# A fitted model's guesses

[ML-DFT (r2SCAN)] Ho₄Mg₃CdNi₄ (Cm): intraband plasma frequency = 3.2 eV
[ML-DFT (r2SCAN)] TmCuS₂ (Pnma), at 300 K: lattice contribution to thermal conductivity in the isotopically pure limit = 2.1 W/m-K
[ML-DFT (r2SCAN)] TiSb on AlGaN2(10-10): interface energy = 0.3 J m-2
[ML-DFT (r2SCAN)] Tl in Co at 800 K: grain boundary segregation free energy = -0.9 eV